Surrogate-model predictions

We ran estimated hybrid DFT (HSE06) on interstitial vanadium diffusion in tetragonal SnO (charge state +2) and found that its migration barrier is 0.98 eV. We ran ML-HSE06 on Zr at a Ga site next to a vacancy on the Ga site in zinc-blende GaAs and found that its Fermi-level-dependent binding energy at mid-gap is 1.03 eV. When boron substituting for silicon paired with a nickel atom at an interstitial site in 4H-SiC is calculated with ML-HSE06, the binding energy (attraction positive) for B_Si(-1) + Ni_i(+1) → B_Si–Ni_i(0) is 1.54 eV. We ran surrogate HSE06 on Cr at an interstitial site in the first coordination shell of the Cu_i defect in α-quartz SiO2 and found that its binding energy (positive if they attract) (Fermi level at mid-gap) is -0.12 eV. When Be on Al's site next to Zn on Al's site in α-Al2O3 [R-3c] is calculated with ML-predicted HSE06 (remark: shallow levels aren't counted), the E(+1/0) − E_VBM is 0.76 eV. When a nearest-neighbor pair of Si on the Ga site and Cd in place of one Ga atom in crystalline InGaZnO4, with Ga and Zn ordered in rows is calculated with ML-estimated HSE06 (remark: shallow levels aren't counted), the transition level above valence band (+1/0) is 0.37 eV. We ran surrogate HSE06 on the nearest-neighbour pair of one Ca atom in place of a host W atom and P occupying one Se site in 2H-WSe2 [P63/mmc] (remark: shallow levels aren't counted) and found that its thermodynamic charge transition level (+1/0) from the valence band is 0.09 eV. We ran surrogate HSE06 on As at a Te site paired with F replacing a Te atom in zinc-blende CdTe [F-43m] (remark: shallow levels aren't counted) and found that its thermodynamic charge transition level (+2/0) from the valence band is 0.07 eV. We ran surrogate HSE06 on a chlorine atom occupying an oxygen site next to iodine in place of one oxygen atom in monoclinic ZrO2 and found that its binding energy (positive if they attract) (Fermi level at the conduction band's bottom) is 0.6 eV. When a nearest-neighbor pair of S at a P site and a C atom occupying an In site in zinc-blende InP [F-43m] is calculated with ML-HSE06, the charge-conserving binding energy for C_In(+1) + S_P(+1) → C_In–S_P(+2) is -0.12 eV. We ran ML-r2SCAN on Te(i) in the 0 charge state in Y2O3 [Ia-3] (bixbyite) and found that its migration barrier is 0.94 eV. When the nearest-neighbour configuration of the Nb-on-Hf substitution and substitutional Zr on the Hf site in monoclinic HfO2 [P21/c] is calculated with ML-HSE06, the neutral binding energy is 0 eV. When vacancy-mediated La_B (V_B partner) carrying total charge +3 in BAs (zinc-blende) is calculated with ML-estimated r2SCAN, the energy barrier for diffusion (excluding formation) is 3.91 eV. When Ba on the Ge site next to the O vacancy in argutite (GeO2) is calculated with ML-HSE06, the energy gain upon Ba_Ge(-1) + v_O(+2) → Ba_Ge–v_O(+1) is 2.76 eV. We ran ML-predicted HSE06 on carbon substituting for oxygen paired with antimony on the gallium site in monoclinic Ga2O3 and found that its binding energy for all-neutral constituents is 2.03 eV. When Ca occupying one B site as a nearest neighbour of Si on the B sublattice in h-BN [P63/mmc] is calculated with ML-estimated HSE06 (remark: shallow levels aren't counted), the +2/+1 ionization level above the VBM is 0.44 eV. When the nearest-neighbour configuration of Zr at a site normally held by Si and Si at an interstitial site in silicon is calculated with surrogate HSE06, the neutral-state association energy is 0.63 eV. We ran ML-estimated HSE06 on the Be_Si-V_N complex in β-Si3N4 (remark: shallow levels aren't counted) and found that its transition level above valence band (+1/-1) is 1.34 eV. When diffusing Br interstitials [+1] in ZrSiO4 (zircon-type) is calculated with estimated HSE06, the hopping barrier for long-range diffusion is 0.29 eV. We ran ML-HSE06 on the 0 state of interstitial Si in WS2 (bulk 2H) and found that its energy barrier for diffusion (excluding formation) is 0.85 eV. When the Br_Si-Si_i complex in zinc-blende SiGe [F-43m] (an ordered alloy) is calculated with ML-predicted HSE06, the binding energy (positive if they attract) (Fermi level at the valence band's top) is -0.27 eV. When interstitial F next to interstitial Ni in rhombohedral LaAlO3 is calculated with ML-HSE06, the binding energy of the neutral pair is 3.18 eV. When F in place of one Se atom paired with a Sb_Zn substitution in zinc-blende ZnSe is calculated with ML-HSE06 (remark: shallow levels aren't counted), the position of the 0/-1 level above the VBM is 2.38 eV. When interstitial Zr diffusion in ZnS [F-43m] (zinc-blende, charge +2) is calculated with ML-estimated r2SCAN, the migration barrier is 1.35 eV.